ML-r²SCAN gives the Ag<sub>2</sub>Lu<sub>2</sub>Sn(201) surface (P4/mbm, tetragonal) an energy of oxygen adsorption with the regularized-restored SCAN (r²SCAN) functional of -2.75 eV. ML-r²SCAN predicts that a-ZrO<sub>2</sub> covered by Ti<sub>3</sub>Zr (remark: a learned potential made the glass; this method failed a lab check) has an effective work function of the metal on the dielectric of 3.72 eV.